Estimates, from a fitted model

Columns: ML-estimated thermal conductivity [W/(m K)]; ML-estimated incompressibility [GPa]; ML-estimated volume per atom [Å³]; ML-estimated Debye temperature θ_D [K]; ML-estimated formation enthalpy [eV per atom]
Ba4ErB3O10 = 1.57 77 15.0 336 -3.22
Mn3TiSbIr = 3.85 120 15.5 303 -0.41
Zr3Ni3P4 = 7.6 170 14.3 472 -1.17
BaHg2As2 = 1.30 46 27 178 -0.53
Sr2Zr3Te8 = 0.78 39 31 181 -1.31
FeY4Cd = 1.11 58 26 244 -0.18
Lu5InSe9 = 1.38 60 26 208 -1.76
Au0.9Rb0.1F5 = 1.43 13 15.1 155 -0.78